Estimated by a model fitted to DFT

| formula | functional | remark | work of separation per unit area [J m-2] |
|---|---|---|---|
| TaN(10-10) (P-62m) on top of HfO2(110) (Pca21) | ML-r²SCAN+rVV10 | this method failed a lab check: work of separation | 3.56 |